Estimated by a model fitted to DFT

formula; case; functional; remark; result
monoclinic HfO2; complex of a Cu interstitial and an O atom at an interstitial site; surrogate HSE06; shallow levels aren't counted; -1/-3 charge-state transition energy above the VBM 5.25 eV
3C-SiC; vacancy-assisted Li on C sites (with V_C), q = +1; ML-predicted r2SCAN; -; rate-limiting migration barrier 4.53 eV